Estimates for ideal, clean interfaces

CaSnO3 (010) (Pnma)/Sr3Ti2O7 (001) (I4/mmm) interface
functional: surrogate r2SCAN+rVV10
work of separation: 2.68 J m-2

W (100) (Im-3m)/Cr3Si (100) (Pm-3n) interface
functional: surrogate r2SCAN+rVV10
work of separation: 5.86 J m-2

PbTe (110) (Fm-3m)/RbNdO2 (10-14) (R-3m) interface
functional: surrogate r2SCAN+rVV10
work of separation: 0.52 J m-2

Cu (111) (Fm-3m)/YB6 (111) (Pm-3m) interface
functional: surrogate r2SCAN+rVV10
work of separation: 2.28 J m-2

P4/mmm FePt(100) on I4/mcm Fe2B(001)
functional: surrogate r2SCAN+rVV10
work of separation: 4.81 J m-2

MnIr (112) (P4/mmm)/BP (110) (F-43m) interface
functional: surrogate r2SCAN+rVV10
remark: this method failed a lab check: work of separation
work of separation: 2.91 J m-2

CaMoO4 (112) (scheelite structure)–Pd (111) interface
functional: surrogate r2SCAN+rVV10
remark: this method failed a lab check: a work of adhesion's change between two substrates
work of separation: 0.81 J m-2

R-3 CrBr3(0001) on Fd-3m Ag2MoO4(111)
functional: surrogate r2SCAN+rVV10
work of separation: 0.28 J m-2